Neural-network predictions for real and hypothetical materials (not first-principles results)

ML-RPBE gives the (001) surface of CoPtP (P4/nmm) a H adsorption energy (RPBE) of -0.14 eV.
an ML model of the study of adsorption in HSE06 (starting from r2SCAN's structures) gives ZrAs2O7(203) (P-1) a ΔE_F* (HSE06) of 1.57 eV.